Rough figures, taken from calculations and perturbed at random

| Formula | Symmetry | System | Method | Remark | Result |
|---|---|---|---|---|---|
| NiSi | - | Al on Ni moving with a neighbouring V_Ni, orthorhombic | approximate r2SCAN | - | hopping barrier for long-range diffusion (along [0 1 0]) 2.32 eV |
| Al2O3 | - | Ga_Al with a neighbouring V_Al with charge -3, corundum | approximate HSE06 | - | migration barrier (in all three dimensions) 2.34 eV |
| Y2O3 | - | diffusing Sb interstitials carrying total charge -1, bixbyite | approximate r2SCAN | - | energy barrier for diffusion (excluding formation) (in all three dimensions) 1.92 eV |
| InGaZnO4 | - | interstitial Fe atoms carrying total charge +2, ordered crystalline, unpaired electrons: 4 | approximate r2SCAN | - | rate-limiting migration barrier (along [0 1 0]) 0.63 eV |
| Ti | - | Nb(Ti) diffusing via V(Ti), hcp | approximate r2SCAN | - | kinetic barrier to long-range diffusion (within the (0 0 1) plane) 0.99 eV |
| Si | - | Sn(i)(0), diamond-cubic | approximate r2SCAN | In r2SCAN a form with the displaced host atom further from the guest, or the host further rearranged, lies up to 0.1 eV below the lowest compact form | migration barrier (in all three dimensions) 0.28 eV |
| Y3Al5O12 | Ia-3d | interstitial Sb diffusion, garnet, charge +5 | approximate r2SCAN | In r2SCAN a form with the displaced host atom further from the guest, or the host further rearranged, lies up to 0.6 eV below the lowest compact form | kinetic barrier to long-range diffusion (in all three dimensions) 2.51 eV |
| Ge | - | Hf interstitial in the +2 charge state, diamond-cubic, unpaired electrons: 2 | approximate HSE06 | - | diffusion barrier (in all three dimensions) 1.62 eV |
| MoS2 | P63/mmc | Sn migration by the interstitial mechanism, bulk 2H, charge +2 | approximate r2SCAN | r2SCAN's barrier changed by -0.30 eV from the smaller supercell to the larger, so it may not be converged in the cell's size | migration energy (within the (0 0 1) plane) 1.21 eV |
| wurtzite BeO | - | -1 state of interstitially diffusing P | approximate r2SCAN | - | migration energy (in all three dimensions) 1.1 eV |
| C | - | 0 state of Te(C) diffusing via V(C), diamond-cubic | approximate HSE06 | r2SCAN's barrier changed by -0.51 eV from the smaller supercell to the larger, so it may not be converged in the cell's size | long-range migration barrier (in all three dimensions) 10.94 eV |
| LiTaO3 | R3c | Mn_int^+2, rhombohedral, unpaired electrons: 5 | approximate r2SCAN | - | migration barrier (in all three dimensions) 2.65 eV |
| HfZrO4 | - | Ga(i) in charge state +1, ordered ferroelectric | approximate HSE06 | - | energy barrier for diffusion (excluding formation) (along [1 0 0]) 1.35 eV |
| Si3N4 | - | Cr interstitial with charge +1, β-phase, unpaired electrons: 5 | approximate r2SCAN | - | hopping barrier for long-range diffusion (along [0 0 1]) 0.11 eV |
| GaSb | - | diffusing Ca interstitials, q = +2, zinc-blende | approximate r2SCAN | - | long-range migration barrier (in all three dimensions) 1.5 eV |
| fcc Pt | - | Sn_Pt-V_Pt pair | approximate r2SCAN | - | energy barrier for diffusion (excluding formation) (in all three dimensions) 1.25 eV |
| SiGe | F-43m | interstitial Sn diffusion, ordered zinc-blende, charge +2 | approximate r2SCAN | In r2SCAN, at the highest saddle, a mostly empty level lies below the host's valence edge, so the defect may not quite hold this charge there; At the highest saddle the closed shell isn't the lowest electronic state | activation energy for migration (in all three dimensions) 1.43 eV |
| CdTe | F-43m | F on interstitial sites [-1], zinc-blende | approximate r2SCAN | - | long-range migration barrier (in all three dimensions) 1.2 eV |
| ZrSiO4 | - | interstitial Cl atom in charge state +1, zircon-type | approximate r2SCAN | - | migration energy (along [0 0 1]) 0.61 eV |
| BN | F-43m | Hf migration by the vacancy mechanism, zinc-blende, on B's site, paired with a vacancy of B, charge -2 | approximate r2SCAN | - | migration barrier (in all three dimensions) 5.12 eV |
| ZnS | F-43m | Co in interstitial configuration [+1], zinc-blende, unpaired electrons: 2 | approximate r2SCAN | - | migration enthalpy (in all three dimensions) 0.3 eV |
| WS2 | P63/mmc | interstitially diffusing H with charge +1, bulk 2H | approximate r2SCAN | - | activation energy for migration (within the (0 0 1) plane) 0.49 eV |